Surrogate-model predictions

crystal, symmetry, system, theory, result
2H-AlN, -, O_N-Fe_i pair, ML-HSE06, binding energy when E_F lies at mid-gap -0.36 eV
bulk 2H-MoS2, -, Ta in place of one Mo atom beside Sr on the Mo site, estimated HSE06, neutral complex dissociation energy 0.52 eV
ZnTe, F-43m, one Se atom in place of a host Te atom directly beside Cl at a site normally held by Te, estimated HSE06, fixed-charge binding energy for Cl_Te(+1) + Se_Te(0) → Cl_Te–Se_Te(+1) 0.14 eV
zinc-blende AlAs, F-43m, vacancy left by a missing Al atom immediately neighbouring Mo substituting for Al, ML-estimated HSE06, binding energy (positive if they attract) (between neutral defects) 1.48 eV